Rough figures, taken from calculations and perturbed at random.

For reference, the approximate r2SCAN+rVV10 with HSE06 band edges valence band step from the substrate to the film for Cmc21 ZrGeTe4(010) on Pnma LaCrO3(100) is 1.4 eV.
Approximate r2SCAN+rVV10 with HSE06 band edges | the SiS2(100) [Ibam]/MoTe2(0001) [P63/mmc] interface | valence band step from the substrate to the film | about -1.9 eV
If approximate r2SCAN+rVV10 with HSE06 band edges is used for the RbNdS2(10-14) [R-3m]/Rb2S(111) [Fm-3m] interface (remark: 4f levels left out), the resulting valence band step from the substrate to the film is about -0.65 eV.
The approximate r2SCAN+rVV10 with HSE06 band edges data give the valence band step from the substrate to the film for the ZnS(110) [F-43m]/Ca3PN(110) [Pm-3m] interface as about -1.92 eV.
Entry for the BaSe3(100) [P-421m]/CdS(0001)A [P63mc] interface: approximate r2SCAN+rVV10 with HSE06 band edges valence band step from the substrate to the film = about 0.32 eV.
